Estimated by a model fitted to DFT

Q: What does ML-estimated r2SCAN+rVV10 give for GaP(111)A on top of TlInS2(0001)?
A: The interface separation energy is 0.4 J m-2.

Task: estimate the ML-estimated r2SCAN+rVV10 result for Ar(110) on top of ScTaO4(110).
Answer: interface separation energy 0.19 J m-2

Q: What does ML-estimated r2SCAN+rVV10 give for TaSe3(10-1) on top of RbLuS2(0001) (remark: this method failed a lab check: work of separation)?
A: The interface separation energy is 0.32 J m-2.

Q: What does ML-estimated r2SCAN+rVV10 give for CaTi2O4(001) on top of Zr2Si(001)?
A: The interface separation energy is 2.55 J m-2.

Task: estimate the ML-estimated r2SCAN+rVV10 result for the Be(0001)/Sr-terminated SrZrO3(010) (orthorhombic perovskite type) interface (remark: this method failed a lab check: a work of adhesion's change between two substrates).
Answer: work of interfacial separation per unit area 1.02 J m-2

Q: What does ML-estimated r2SCAN+rVV10 give for TaRu(101) on top of RuO2(101)?
A: The interface separation energy is 4.4 J m-2.

Q: What does ML-estimated r2SCAN+rVV10 give for Ti5Si4(001) on top of body-centered cubic W(100)?
A: The interface separation energy is 5.39 J m-2.

Q: What does ML-estimated r2SCAN+rVV10 give for LaPd3(111) on top of ε-GaSe(0001) (remark: this method failed a lab check: work of separation)?
A: The interface separation energy is 0.72 J m-2.

Q: What does ML-estimated r2SCAN+rVV10 give for the Al(001)/SnO(001) (litharge type) interface (remark: this method failed a lab check: a work of adhesion's change between two substrates)?
A: The work of interfacial separation per unit area is 0.55 J m-2.

Q: What does ML-estimated r2SCAN+rVV10 give for Fm-3m TiN(100) on P21/m Ir4Si5(001)?
A: The interface separation energy is 2.23 J m-2.

Q: What does ML-estimated r2SCAN+rVV10 give for Fm-3m SrTe(100) on Pnma P2O5(100)?
A: The interface separation energy is 0.39 J m-2.

Task: estimate the ML-estimated r2SCAN+rVV10 result for Fm-3m La(111) on R-3m SrSn2As2(0001).
Answer: interface separation energy 1.34 J m-2

Q: What does ML-estimated r2SCAN+rVV10 give for Ni3Se2(10-11) on top of CsBr(110) (remark: this method failed a lab check: work of separation)?
A: The interface separation energy is 0.35 J m-2.

Task: estimate the ML-estimated r2SCAN+rVV10 result for ThN(100) on top of hexagonal CdSe(11-20) (remark: this method failed a lab check: work of separation).
Answer: interface separation energy 1.18 J m-2

Q: What does ML-estimated r2SCAN+rVV10 give for AlB2(10-12) on top of Rb2ZnCl4(010) (remark: this method failed a lab check: work of separation)?
A: The interface separation energy is 0.33 J m-2.

Task: estimate the ML-estimated r2SCAN+rVV10 result for SrMg(110) on top of TaSe3(001).
Answer: interface separation energy 1.8 J m-2

Q: What does ML-estimated r2SCAN+rVV10 give for CuAl(10-1) on top of ScPd3(100)?
A: The interface separation energy is 3.81 J m-2.

Q: What does ML-estimated r2SCAN+rVV10 give for Cr3C2(001) on top of Rh2O3(100) (remark: this method failed a lab check: work of separation)?
A: The interface separation energy is 3.95 J m-2.

Q: What does ML-estimated r2SCAN+rVV10 give for Fe2B(101) on top of trigonal SiO2(01-11) (remark: this method failed a lab check: work of separation)?
A: The interface separation energy is 1.61 J m-2.

Q: What does ML-estimated r2SCAN+rVV10 give for I4/mmm TiGa3(101) on Fm-3m SrO(100) (remark: this method failed a lab check: work of separation)?
A: The interface separation energy is 0.77 J m-2.

Task: estimate the ML-estimated r2SCAN+rVV10 result for P4/nmm BaHfN2(001) on Fd-3m Co3O4(100).
Answer: interface separation energy 2.73 J m-2

Q: What does ML-estimated r2SCAN+rVV10 give for Rh(001) on GaN(11−20) (wurtzite structure) (remark: this method failed its lab check)?
A: The work of interfacial separation per unit area is 2.62 J m-2.

Q: What does ML-estimated r2SCAN+rVV10 give for RhSi(100) on top of Ag2SiS3(001) (remark: this method failed a lab check: work of separation)?
A: The interface separation energy is 1.28 J m-2.

Task: estimate the ML-estimated r2SCAN+rVV10 result for CaCN2(01-12) on top of CoF2(101).
Answer: interface separation energy 0.8 J m-2

Task: estimate the ML-estimated r2SCAN+rVV10 result for TaS3(10-1) on top of NbP(103).
Answer: interface separation energy 0.54 J m-2

Q: What does ML-estimated r2SCAN+rVV10 give for TiSe(10-10) on top of Ag3AsS4(110) (remark: this method failed a lab check: work of separation)?
A: The interface separation energy is 1.5 J m-2.

Task: estimate the ML-estimated r2SCAN+rVV10 result for LaH2(111) on top of CaZnF4(001) (remark: this method failed a lab check: work of separation).
Answer: interface separation energy 0.94 J m-2

Task: estimate the ML-estimated r2SCAN+rVV10 result for Os(0001) on top of In(001).
Answer: interface separation energy 2.89 J m-2

Q: What does ML-estimated r2SCAN+rVV10 give for TbAs(100) on top of K3As(0001) (remark: this method failed a lab check: work of separation)?
A: The interface separation energy is 0.57 J m-2.

Task: estimate the ML-estimated r2SCAN+rVV10 result for LiZnN(110) on top of LiAlGe(110).
Answer: interface separation energy 1.26 J m-2

Q: What does ML-estimated r2SCAN+rVV10 give for Fm-3m Ir(111) on P6422 TaSi2(10-11)?
A: The interface separation energy is 4.71 J m-2.

Q: What does ML-estimated r2SCAN+rVV10 give for NbGa3(001) on top of K(111)?
A: The interface separation energy is 1.05 J m-2.